Calculated results with some random noise added

approximate HSE06 predicts that N on O's site next to Sn on Hf's site in monoclinic HfO2 (P21/c) has a pairing energy for neutral pair from neutral constituents (> 0 is attractive) of -0.41 eV. approximate HSE06 predicts that the complex formed by Ga-site Cd and Ga-site Mg (Cd<sub>Ga</sub>–Mg<sub>Ga</sub>) in GaN has a pairing energy for neutral pair from neutral constituents (> 0 is attractive) of 0.42 eV.